Output of a DFT surrogate for known or invented materials

Within ML-r2SCAN with HSE06 band edges, a PtTe/6H-SiC(0001̄) stack (remark: this method failed a lab check) is found to have an electron barrier of 1.30 eV. Within ML-r2SCAN with HSE06 band edges, a ZrRu₂/AlGaN₂(0001) stack (remark: this method failed a lab check) is found to have an electron barrier of 1.12 eV. a V₂AlC/ZnO(101̄0) stack was studied in ML-r2SCAN with HSE06 band edges (remark: this method failed a lab check), where its electron barrier equals -0.15 eV. Within ML-r2SCAN with HSE06 band edges, an Ag/c-BN(110) stack (remark: this method failed a lab check) is found to have an electron barrier of 1.98 eV. Hf5Sn3 on Si(110), with segregated Au was studied in ML-r2SCAN with HSE06 band edges (remark: this method failed a lab check), where its electron barrier equals 0.45 eV. a CaAu₅/GaN(101̄0) stack was studied in ML-r2SCAN with HSE06 band edges (remark: this method failed a lab check), where its electron barrier equals 0.95 eV. a VPt₃/O-terminated diamond(111) stack was studied in ML-r2SCAN with HSE06 band edges (remark: this method failed a lab check), where its electron barrier equals 3.54 eV. Within ML-r2SCAN with HSE06 band edges, a WNi₄/4H-SiC(0001) stack (remark: this method failed a lab check) is found to have an electron barrier of 1.52 eV. Sn4As3 on ZnO(0001) was studied in ML-r2SCAN with HSE06 band edges (remark: this method failed a lab check), where its electron barrier equals -0.39 eV. YIn on SiGe(001) was studied in ML-r2SCAN with HSE06 band edges (remark: this method failed a lab check), where its electron barrier equals 0.33 eV. Within ML-r2SCAN with HSE06 band edges, an AuCu₃/AlGaSb₂(001) stack (remark: this method failed a lab check) is found to have an electron barrier of 0.49 eV. Within ML-r2SCAN with HSE06 band edges, a C₄₉-TiSi₂/AlN(0001) stack (remark: this method failed a lab check) is found to have an electron barrier of 2.62 eV. Within ML-r2SCAN with HSE06 band edges, CaAl2 on InGaAs2(001) (remark: this method failed a lab check) is found to have an electron barrier of -0.40 eV. a Zr₃Cu₄Si₂/α-Ga₂O₃(0001) stack was studied in ML-r2SCAN with HSE06 band edges (remark: this method failed a lab check), where its electron barrier equals 0.13 eV. a LaRh₃/6H-SiC(0001) stack was studied in ML-r2SCAN with HSE06 band edges (remark: this method failed a lab check), where its electron barrier equals 1.19 eV. a CoZn₁₃/GaN(101̄0) stack was studied in ML-r2SCAN with HSE06 band edges (remark: this method failed a lab check), where its electron barrier equals 1.26 eV. an OsO₂/Si(110) stack was studied in ML-r2SCAN with HSE06 band edges (remark: this method failed a lab check), where its electron barrier equals 0.38 eV. Within ML-r2SCAN with HSE06 band edges, TiRe on ZnTe(110) (remark: this method failed a lab check) is found to have an electron barrier of 0.94 eV. Within ML-r2SCAN with HSE06 band edges, a Ti₃Ir/GaN(0001̄) stack (remark: this method failed a lab check) is found to have an electron barrier of 0.75 eV. FeCo2Ga on BeTe(001) was studied in ML-r2SCAN with HSE06 band edges (remark: this method failed a lab check), where its electron barrier equals 2.03 eV. Within ML-r2SCAN with HSE06 band edges, a ScPd₃/Si(110) stack, with interfacial Er (remark: this method failed a lab check; 4f levels left out) is found to have an electron barrier of 0.50 eV. Within ML-r2SCAN with HSE06 band edges, an YCu₂/4H-SiC(0001) stack (remark: this method failed a lab check) is found to have an electron barrier of 1.31 eV. Within ML-r2SCAN with HSE06 band edges, a NbB/O-terminated diamond(100) stack (remark: this method failed a lab check) is found to have an electron barrier of 3.48 eV. Within ML-r2SCAN with HSE06 band edges, TiRe on diamond(001) (remark: this method failed a lab check) is found to have an electron barrier of 4.09 eV. a Hf₃Rh₅/CdSe(0001̄) stack was studied in ML-r2SCAN with HSE06 band edges (remark: this method failed a lab check), where its electron barrier equals 0.11 eV. Within ML-r2SCAN with HSE06 band edges, YIn on Cd2SeTe(110) (remark: this method failed a lab check) is found to have an electron barrier of -0.38 eV. a ZrW₂/AlN(101̄0) stack was studied in ML-r2SCAN with HSE06 band edges (remark: this method failed a lab check), where its electron barrier equals 2.63 eV. Within ML-r2SCAN with HSE06 band edges, a PtZn/Si(111) stack (remark: this method failed a lab check) is found to have an electron barrier of 0.69 eV. Pt5Ga3 on Si(110) was studied in ML-r2SCAN with HSE06 band edges (remark: this method failed a lab check), where its electron barrier equals 0.70 eV. Within ML-r2SCAN with HSE06 band edges, a LaZn₄/AlGaN₂(0001) stack (remark: this method failed a lab check) is found to have an electron barrier of 1.14 eV. a VP/SiGe(100) stack was studied in ML-r2SCAN with HSE06 band edges (remark: this method failed a lab check), where its electron barrier equals 0.74 eV. a Pd₂Ge/4H-SiC(0001̄) stack was studied in ML-r2SCAN with HSE06 band edges (remark: this method failed a lab check), where its electron barrier equals 1.13 eV.